Predictions of a model fitted to DFT (not calculations).

At the ML-DFT-HSE06 level, C11H12N2O2 (space group P21/c) shows an optical polarizability of 21.4 Å³ per formula unit.
At the ML-r²SCAN+rVV10 and r²SCAN level, ordered PbTe0.5S0.5 (space group Cm, monoclinic) shows a maximum effective transverse piezoelectric coefficient e_31,f of 2.05 C m⁻².